Values estimated by a neural network for materials that may not exist (not calculations):

Compound, Functional, Remark, Schottky barrier height for electrons [eV]
PtGe2 on GaN(000-1), ML-r2SCAN with HSE06 band edges, this method failed a lab check, 1.19
ZrB2 on top of GaN(10-10), ML-r2SCAN with HSE06 band edges, this method failed a lab check, 0.86
Pt3Si on top of AlN(10-10), ML-r2SCAN with HSE06 band edges, this method failed a lab check, 2.77
HfN on AlGaN2(10-10), ML-r2SCAN with HSE06 band edges, this method failed a lab check, 1.32
MnCu2Al on top of AlSb(001), ML-r2SCAN with HSE06 band edges, this method failed a lab check, 0.89
"YIr on top of Si(111), with segregated O", ML-r2SCAN with HSE06 band edges, this method failed a lab check, 0.40
HfW2 on top of In2AsP(001), ML-r2SCAN with HSE06 band edges, this method failed a lab check, -0.05
"ScIn3 on top of Si(001), with segregated In", ML-r2SCAN with HSE06 band edges, this method failed a lab check, 0.19